These calculated values have been blurred a little, so none is exact

orthorhombic Hf1 O2 (Pca2₁, no. 29), complex of strontium replacing hafnium and yttrium replacing hafnium by approximate HSE06 → (-3/-1) thermodynamic transition level below the conduction band edge 4.49 eV